Estimates for ideal, clean interfaces

With ML-predicted r²SCAN+rVV10, we obtain for body-centered cubic W (100) on top of Ag2O (100) (remark: this method failed a lab check: work of separation) a work of separation per unit area of 4.5 J/m^2.
With ML-predicted r²SCAN+rVV10, we obtain for HfIr3 (100) on top of Zr3Si (100) a work of separation per unit area of 5.56 J/m^2.